Surrogate-model predictions for materials that may not exist:

CrIr/a-SiO2 was studied in ML-r2SCAN meta-GGA (remark: a learned potential made the glass; this method failed a lab check), where its EWF equals 4.48 eV.

Within ML-r2SCAN meta-GGA, a Nb2AlC/CdTe(110) stack is found to have an interface energy E_int of 0.65 J m-2.